Wherever a method is named below, the value is a machine-learned estimate of what it would give, not a calculation or measurement. Some random noise has been added.

This section concerns beryllium on the Si sublattice at the interface between Zr2Si (relaxed from COD 2310931) and Si(111) (remark: an idealized interface), whose best-site segregation energy in ML-r²SCAN is about -1.83 eV.
The ML-r²SCAN segregation energy (energy change on moving the dopant from inside the semiconductor to its most stable interface site) for substitutional gallium on the Ge site at an interface site in the Yb3Ge5 (AlB2 type with ordered vacancies)/Ge(001) stack (remark: an idealized interface) is -0.4 eV.
The ML-r²SCAN functional places the relaxed separation work for Au(001)/LiYF4(112) with 12.1 atoms of fluorine per square nanometre between film and substrate (remark: not checked against measurements) at 0.6 J m⁻².
Using ML-r²SCAN, we find that the energy of segregation (dopant at the optimal interface site minus dopant in the semiconductor) for lithium at an interstitial site at the interface of Gd3Si5 on Si(110) (remark: an idealized interface) is -0.70 eV.
The ML-r²SCAN relaxed separation work for a layer of Ag(111) on a substrate of N-terminated Ta2N(11-21) with hydrogen at 0.60 monolayer coverage sandwiched between them (remark: not checked against measurements) is 0.86 J m⁻².
We consider one chromium atom in an interstitial position at an interface site in the Au3Cu/Si(001) stack (remark: an idealized interface), for which the ML-r²SCAN segregation energy (final minus initial energy as the dopant leaves the semiconductor interior for the best interface site) is -0.66 eV.
At the ML-r2SCAN+rVV10 level, the interfacial work of separation (both surfaces relaxed, impurity retained by the one that binds it more strongly) for Ta(110) on LiYF4(101) with 6.6 atoms/nm² of hydrogen trapped beneath the film (remark: this method failed a lab check: a work of adhesion's change between two substrates) is 0.5 J m⁻².
The entry for beryllium at a site normally held by Si at the SiGe(110) face beneath a layer of Ta (bcc) (remark: an idealized interface) records the ML-r²SCAN minimum segregation energy (interface minus semiconductor interior, at the most favourable site) as -1.6 eV.
System: a single cobalt interstitial at the Mg/Si(111) interface (remark: an idealized interface); functional: ML-r²SCAN; dopant segregation energy (best interface site relative to the semiconductor interior, negative if the interface is preferred): about -1.5 eV.
